tetragonal BaSr<sub>2</sub>Ti<sub>2</sub>O<sub>7</sub> (I4/mmm, tetragonal)
functional: ML-r2SCAN meta-GGA
static dielectric constant: 98

trigonal Li<sub>3</sub>Sr<sub>2</sub>F<sub>4</sub> (P-3m1, trigonal)
functional: ML-r²SCAN, quasi-harmonic to first order
direction-averaged linear expansion coefficient α<sub>L</sub>(300 K) computed with the r2SCAN functional: 27.0 ppm/°C

triclinic Zn<sub>3</sub>(AlO<sub>3</sub>)<sub>2</sub>(011) (P-1, triclinic)
functional: ML-r²SCAN+rVV10
ionisation energy: 6.78 eV

triclinic ZnCoMo<sub>6</sub>S<sub>8</sub> (P1, triclinic), Nb<sub>Mo</sub> defect, in the growth that favours it most
functional: ML-r²SCAN with HSE06 band edges
remark: further charges may be stable
formation energy for E<sub>F</sub> in the middle of the band gap: 1.02 eV

orthorhombic ScPt<sub>12</sub>Sn<sub>3</sub> (Fdd2, orthorhombic)
functional: ML-r2SCAN meta-GGA
B<sub>0</sub>: 215 GPa

cobalt-iron-boron-phosphorus metallic glass (54 at.% Co, 7 at.% Fe, 21 at.% B and 18 at.% P)
functional: ML-r2SCAN meta-GGA
remark: a learned potential made the glass
ΔE<sub>f</sub>: -0.13 eV/atom

a-Ge-In-Si-O (cation ratio Ge:In:Si = 55:33:12)
functional: ML-r²SCAN with HSE06's shift
remark: a learned potential made the glass; this method failed a lab check
estimated Tauc band gap: 3.44 eV

TiAl4N5 (C2/m), neutral N vacancy, N-rich
functional: ML-r2SCAN meta-GGA
formation enthalpy: 4.05 eV

tetragonal ScPd<sub>9</sub>Ag<sub>2</sub> (P4/mmm, tetragonal)
functional: ML-r2SCAN meta-GGA
formation energy: -0.30 eV/atom

monoclinic SrAgScTe<sub>3</sub>(001) (P2<sub>1</sub>/m, monoclinic)
functional: ML-r2SCAN meta-GGA
ionisation energy: 5.07 eV

monoclinic TmTi<sub>31</sub>C<sub>31</sub>H (C2/m, monoclinic)
functional: ML-r2SCAN meta-GGA
formation energy: -0.92 eV/atom

CoI<sub>2</sub> homobilayer
functional: ML-r²SCAN+rVV10
remark: this method failed a lab check
energy per unit area required to separate the layers: 0.217 J/m^2

Fm-3m LiCl(100) on P21/c ZrO2(111)
functional: ML-r²SCAN+rVV10 with HSE06 band edges
valence-band edge of LiCl above that of ZrO<sub>2</sub>: -0.16 eV

V3Ir on AlGaN2(0001)
functional: ML-r²SCAN with HSE06 band edges
remark: this method failed a lab check
electron injection barrier: 0.92 eV

tetragonal Li<sub>3</sub>Hg<sub>5</sub>Te (P-4m2, tetragonal)
functional: ML-r²SCAN+rVV10, quasi-harmonic to first order
direction-averaged linear expansion coefficient α<sub>L</sub>(300 K) computed with the r2SCAN functional: 26.8 ppm/°C

InAu3S4 (I-42m), neutral S vacancy, S-rich
functional: ML-r2SCAN meta-GGA
formation enthalpy: 0.52 eV